Surrogate-model predictions

{"formula": "tetragonal SrTiO3", "sg": "I4/mcm", "case": "Zr on Ti's site next to interstitial Ti", "xc": "ML-estimated HSE06", "binding energy (positive if they attract) (Zr_Ti(0) + Ti_i(+2) → Zr_Ti–Ti_i(+2)) [eV]": -0.03}
{"formula": "4H-carborundum", "sg": "P6_3mc", "case": "As_C-Cl_C pair", "xc": "ML-predicted HSE06", "binding energy (positive if they attract) (As_C(+1) + Cl_C(+1) → As_C–Cl_C(+2)) [eV]": -0.28}
{"formula": "hafnium(IV) oxide (HfO2)", "sg": "Pca2_1", "case": "Se_O-Cu_i pair", "xc": "estimated HSE06", "binding energy (positive if they attract) (Se_O(+4) + Cu_i(+2) → Se_O–Cu_i(+6)) [eV]": -1.11}
{"formula": "magnesium monoxide (MgO)", "sg": "Fm-3m", "case": "C_i-H_i pair", "xc": "ML-HSE06", "binding energy (positive if they attract) (C_i(+4) + H_i(+1) → C_i–H_i(+5)) [eV]": -1.27}
{"formula": "2H-tungsten(IV) selenide", "sg": "P6_3/mmc", "case": "C_W-Na_W pair", "xc": "estimated HSE06", "binding energy (positive if they attract) (C_W(0) + Na_W(-1) → C_W–Na_W(-1)) [eV]": 1.57}
{"formula": "α-aluminum(III) oxide", "sg": "R-3c", "case": "Cd_Al-Ga_Al pair", "xc": "ML-predicted HSE06", "binding energy (positive if they attract) (Cd_Al(-1) + Ga_Al(-2) → Cd_Al–Ga_Al(-3)) [eV]": -0.61}
{"formula": "wurtzite gallium mononitride", "case": "Hf_Ga-Va_N pair", "xc": "ML-estimated HSE06", "binding energy (positive if they attract) (between neutral defects) [eV]": 1.17}
{"formula": "anatase titanium(IV) oxide", "sg": "I4_1/amd", "case": "Lu_Ti-Mg_Ti pair", "xc": "ML-estimated HSE06", "binding energy (positive if they attract) (Fermi level at the conduction band's bottom) [eV]": -0.2}
{"formula": "diamond cubic Si", "sg": "Fd-3m", "case": "O on Si's site next to interstitial Fe", "xc": "ML-estimated HSE06", "binding energy (positive if they attract) (O_Si(0) + Fe_i(+1) → O_Si–Fe_i(+1)) [eV]": 1.28}
{"formula": "zinc blende Si0.5Ge0.5", "case": "Al_Ge-C_i pair, compositionally ordered alloy", "xc": "ML-HSE06", "binding energy (positive if they attract) (Al_Ge(-1) + C_i(0) → Al_Ge–C_i(-1)) [eV]": 0.56}
{"formula": "zinc blende aluminium arsenide", "case": "Mo_Al-W_Al pair", "xc": "ML-predicted HSE06", "binding energy (positive if they attract) (Mo_Al(-1) + W_Al(0) → Mo_Al–W_Al(-1)) [eV]": 0.58}
{"formula": "carbon (C)", "sg": "Fd-3m", "case": "Be_C-F_i pair", "xc": "surrogate HSE06", "binding energy (positive if they attract) (Be_C(-1) + F_i(-1) → Be_C–F_i(-2)) [eV]": 0.38}
{"formula": "wurtzite beryllium monoxide", "case": "Br_O-F_i pair", "xc": "ML-HSE06", "binding energy (positive if they attract) (Br_O(-1) + F_i(-1) → Br_O–F_i(-2)) [eV]": 1.61}
{"formula": "wurtzite ZnO", "sg": "P63mc", "case": "C on Zn's site next to Na on Zn's site", "xc": "surrogate HSE06", "binding energy (positive if they attract) (between neutral defects) [eV]": 3.44}
{"formula": "ordered Hf0.5Zr0.5O2", "sg": "Pc", "case": "Ge_Hf-In_Hf pair, compositionally ordered alloy", "xc": "surrogate HSE06", "binding energy (positive if they attract) (Ge_Hf(+1) + In_Hf(0) → Ge_Hf–In_Hf(+1)) [eV]": 0.34}
{"formula": "zinc-blende ZnS", "sg": "F-43m", "case": "In on Zn's site next to Sn on Zn's site", "xc": "surrogate HSE06", "binding energy (positive if they attract) (In_Zn(+1) + Sn_Zn(+2) → In_Zn–Sn_Zn(+3)) [eV]": -0.72}